Predictions of a model fitted to DFT for materials that may not exist (not first-principles results)

When tetragonal (CH6N3)(PrF4) (space group I-42d, #122) is calculated with ML-DFT-HSE06 (remark: 4f levels left out), the predicted band gap Eg is 7.2 eV.